C2/m In2Si2O7(110) on I41/a SrMoO4(001); ML-r2SCAN+rVV10 (remark: this method failed a lab check); separation work 1.13 J m⁻²